# A fitted model's guesses for real and hypothetical materials (not first-principles results)

When Ca3P2F (C2/c) is calculated with ML-r²SCAN, the hole mass is 1.50 m_e.
When an a-Ta0.9Si0.1O2.45/Ge stack is calculated with ML-r2SCAN with hybrid band edges (remark: a learned potential made the glass; this method failed a lab check), the electron barrier is 1.65 eV.
We ran ML-r²SCAN on Rb2SnI6 (P63mc) (at 300 K) and found that its isotopically pure lattice thermal conductivity is 0.240 W/(m K).
We ran ML-r2SCAN+D4 on MoTeSe (P-3m1, #164) and found that its mean lattice thermal conductivity with one isotope of each element at 300 K by the Boltzmann equation in r2SCAN is 23.7 W/(m K).
We ran ML-HSE on CsLaW2O8 (P-3m1) and found that its estimated band gap is 6.29 eV.
We ran ML-r²SCAN on a neutral selenium-site vacancy in Ta2Se (C2/m, #12) (Se-rich) and found that its formation energy is 3.29 eV.
When the Au2Pb/Si(001) metal-semiconductor junction is calculated with ML-r2SCAN with HSE06 band edges (remark: this method failed a lab check), the electron barrier is 0.66 eV.
We ran ML-HSE06 with spin–orbit coupling on a ZnSe/In0.25Al0.75As heterostructure, coherently strained to (001)-oriented InP (remark: this method failed a lab check) and found that its electron barrier from the first layer into the second is 0.33 eV.
We ran ML-r²SCAN on NaPd2Pb2 (F-43m, #216) and found that its estimated band gap is 0.00 eV.
When the HfC/ZnTe(001) metal-semiconductor junction is calculated with ML-r²SCAN, the interface energy is 0.95 J/m².
When Sr on As's site in Sr2PtAs2 (Cmc21) is calculated with ML-HSE (remark: further charges may be stable), the transition level above valence band (+1/0) is 0.63 eV.
We ran ML-r²SCAN on the (10-14) face of Sr2HfSn(BO3)4 (R-3, #148) and found that its ionization potential is 6.31 eV.